Estimates, from a fitted model

# ML-estimated volume per atom [Å^3]; ML-estimated bulk modulus [gigapascals]; ML-estimated thermal conductivity κ [W m⁻¹ K⁻¹]; ML-estimated Youngs modulus [GPa]
Bi2 K1 O11 Sb3: 13.55 109 2.55 150
ZrAs2O7: 14.89 74 5.6 110
Pr1 Ru1 Sb1: 22.7 102 7.4 110
Rb2TiW3O12: 14.71 76 1.42 100
Au1 Ce1 Ti5: 19.38 92 2.61 100
SrH8CN2F6: 9.63 24.3 1.20 26
B1 O17 Pr7 V2: 14.37 111 1.41 130
Rb2 S6 Zr3: 24.4 52 5.5 68
Li1 Nb1 Se2: 17.80 74 4.53 110
H1 O5 Se1 Sm1: 12.40 77 1.63 90
Al9 B2 Cs3: 25.4 38.7 14.1 65
La3Pb3Br2 (C2/m): 31.6 46.8 7.6 51
I3 Ni1 Rb1: 35.3 15.7 0.67 19
Pr0.94Ce0.06B6: 10.10 170 66 260
Ag2 Mg2 N1 O9 Sb3: 13.53 76 1.72 100
CuEuSn: 24.1 50 3.87 80
Ce2Mn3As4S12: 21.7 39.2 1.07 51
NaAgN2O6: 12.99 26.7 1.00 25
Co2 In2 K6 O26 Si9: 14.21 74 2.07 90
Ca6Sn23: 26.9 45.9 23.4 52
F6 O2 Rh1 Sb1 Sr2: 14.83 60 0.90 68
Eu1 Ge1 Nb1: 22.7 65 5.5 90
Ca1 Mg3 N4 Ti1: 12.76 115 3.95 180
Mg1 Nb1 O9 Sb1 Sr3: 12.81 138 2.29 200